{"formula": "CoGa3(111) (P4_2/mnm) on top of Ba2ZnN2(001) (I4/mmm)", "xc": "ML-r2SCAN+rVV10 with HSE06 band edges", "remark": "this method failed a lab check", "electron barrier [eV]": 0.58}
{"formula": "C11H18O3", "sg": "P2_1, #4", "xc": "ML-r²SCAN", "shear modulus [GPa]": 5.2}
{"formula": "ZrCu5–c-BN(001) interface", "xc": "ML-r2SCAN with HSE06 band edges", "remark": "this method failed a lab check", "electron barrier [eV]": 3.44}
{"formula": "Y3InMg3", "sg": "Imm2, #44", "xc": "ML-r²SCAN", "estimated band gap [eV]": 0.00}